formula & symmetry & system & method & ΔEf [eV] \\
\hline
TaAgSn2Sb2Te6 & R3m & neutral Ag vacancy, Ag-rich regime & ML-r2SCAN+rVV10 & 0.00 \\